Crystal & Functional & Remark & Work of separation W$_{sep}$ [J m⁻²] \\
\hline
film of Fe (110) on BAs (110) (zinc blende type) & ML-r2SCAN+rVV10 & this method failed a lab check & 2.92 \\